Estimates for ideal, clean interfaces

cubic Co2MnSi(110)/orthorhombic chrome carbide (100) interface by surrogate r²SCAN+rVV10 → interfacial work of separation 4.32 J m-2
P6/mmm ScB2(0001) on P6/mmm TiB2(10-11) by surrogate r²SCAN+rVV10 → interfacial work of separation 4.79 J m-2
film of titanium aluminide (101) on Mo-terminated A15-type trimolybdenum silicide (110) by surrogate r²SCAN+rVV10 (remark: this method has passed no lab check, and failed one on pairs that react) → interfacial work of separation 4.19 J m-2
Pnma LaBO3(100) on Pnma NaMgF3(010) by surrogate r²SCAN+rVV10 → interfacial work of separation 1.04 J m-2
film of AgMg(110) on delafossite-type PtCoO2(11−20) by surrogate r²SCAN+rVV10 (remark: this method has passed no lab check, and failed one on pairs that react) → interfacial work of separation 2.67 J m-2
Ibam SiS2(100) on I41/amd ScPO4(110) by surrogate r²SCAN+rVV10 → interfacial work of separation 0.21 J m-2
Im-3m Cs(111) on P6/mmm MgB2(10-11) by surrogate r²SCAN+rVV10 → interfacial work of separation 0.59 J m-2
cubic germanium telluride (100)/cubic praseodymium nitride (100) interface by surrogate r²SCAN+rVV10 → interfacial work of separation 0.74 J m-2
cubic iron(II,III) oxide (111)/fcc thorium(111) interface by surrogate r²SCAN+rVV10 → interfacial work of separation 2.75 J m-2
tetragonal niobium phosphide (101)/trigonal hafnium ditelluride (0001) interface by surrogate r²SCAN+rVV10 → interfacial work of separation 0.55 J m-2
Im-3m Ta(110) on Pnma PbCl2(001) by surrogate r²SCAN+rVV10 (remark: this method failed a lab check: work of separation) → interfacial work of separation 1.63 J m-2
zinc-blende aluminum antimonide (111)B/layered lithium niobite (0001) interface by surrogate r²SCAN+rVV10 → interfacial work of separation 0.97 J m-2
Pnma Ir2Si(001) on R-3m Bi(0001) by surrogate r²SCAN+rVV10 → interfacial work of separation 1.79 J m-2
Im-3m Li(110) on P42/mnm GeO2(110) by surrogate r²SCAN+rVV10 (remark: this method failed a lab check: work of separation) → interfacial work of separation 2.36 J m-2
tetragonal niobium phosphide (103)/hexagonal copper(II) sulfide (0001) interface by surrogate r²SCAN+rVV10 → interfacial work of separation 1.5 J m-2
orthorhombic yttrium fluoride (010)/zinc-blende aluminum antimonide (110) interface by surrogate r²SCAN+rVV10 → interfacial work of separation 0.5 J m-2
B2 PrMg(100)/trigonal titanium ditelluride (0001) interface by surrogate r²SCAN+rVV10 → interfacial work of separation 1.64 J m-2
cubic SiGe(110)/cubic germanium(100) interface by surrogate r²SCAN+rVV10 → interfacial work of separation 1.89 J m-2
L21 Co2MnAl(100)/tetragonal Ca4Sb2O(001) interface by surrogate r²SCAN+rVV10 (remark: this method failed a lab check: work of separation) → interfacial work of separation 1.47 J m-2
hexagonal nickel arsenide (10-10)/D03 LaMg3(100) interface by surrogate r²SCAN+rVV10 → interfacial work of separation 2.68 J m-2
Pnma MoGe2(101) on Pm-3n V3Ge(100) by surrogate r²SCAN+rVV10 → interfacial work of separation 3.75 J m-2
film of rhodium(001) on matlockite-type bismuth oxychloride (001) by surrogate r²SCAN+rVV10 (remark: this method failed a lab check: a work of adhesion's change between two substrates) → interfacial work of separation 0.78 J m-2
orthorhombic Pd3S(001)/1T-PtTe2(0001) interface by surrogate r²SCAN+rVV10 → interfacial work of separation 1.67 J m-2
hexagonal carbon(0001)/tetragonal copper zinc germanium selenide (101) interface by surrogate r²SCAN+rVV10 (remark: this method failed a lab check: work of separation) → interfacial work of separation 0.23 J m-2
Be(0001) on HfO2(111) (baddeleyite structure) by surrogate r²SCAN+rVV10 (remark: this method failed a lab check: a work of adhesion's change between two substrates) → interfacial work of separation 1.09 J m-2
hcp thallium(10-11)/rhombohedral Ge4As2Te7(0001) interface by surrogate r²SCAN+rVV10 (remark: this method failed a lab check: work of separation) → interfacial work of separation 0.53 J m-2
F-43m CdSe(110) on Fm-3m RbH(100) by surrogate r²SCAN+rVV10 → interfacial work of separation 0.56 J m-2
film of rhodium(001) on ruthenium diboride-type osmium diboride (110) by surrogate r²SCAN+rVV10 (remark: this method has passed no lab check, and failed one on pairs that react) → interfacial work of separation 4.81 J m-2
tetragonal NbPd3(001)/tetragonal Cr5B3(001) interface by surrogate r²SCAN+rVV10 → interfacial work of separation 5.92 J m-2
tetragonal Y2BiO2(103)/tetragonal Sm2O2Te(103) interface by surrogate r²SCAN+rVV10 (remark: this method failed a lab check: work of separation) → interfacial work of separation 1.6 J m-2
orthorhombic LaRh(001)/rhombohedral thallium antimony telluride (0001) interface by surrogate r²SCAN+rVV10 (remark: this method failed a lab check: work of separation) → interfacial work of separation 1.16 J m-2
rock-salt potassium fluoride (100)/cubic lead selenide (100) interface by surrogate r²SCAN+rVV10 → interfacial work of separation 0.26 J m-2